According to ML-DFT (r2SCAN), YScAl2O6 [I-4c2] has a bulk modulus K of 208 GPa.

According to ML-DFT (r2SCAN), a-Ta<sub>0.57</sub>Si<sub>0.36</sub>Y<sub>0.04</sub>Ti<sub>0.03</sub>O<sub>x</sub> (remark: a learned potential made the glass) has a predicted E<sub>g</sub> including tail states of 3.7 eV.

According to ML-r2SCAN+rVV10, amorphous Si39Sb3Te36Se22 (remark: a learned potential made the glass) has a modulus of elasticity of 20 GPa.

According to an ML model of a dielectric-dependent hybrid + spin-orbit coupling, Sr0.5Pb0.5SnO3/CaZrO3 on BaSn0.5Ti0.5O3(001) (remark: this method failed a lab check) has a barrier height for electrons going from Sr<sub>0.5</sub>Pb<sub>0.5</sub>SnO<sub>3</sub> to CaZrO<sub>3</sub> of 1.9 eV.